Values estimated by a neural network for materials that may not exist (not first-principles results)

the Ca2N bilayer was studied in ML-r²SCAN+rVV10 (remark: this method failed a lab check), where its work of separation equals 0.504 J/m².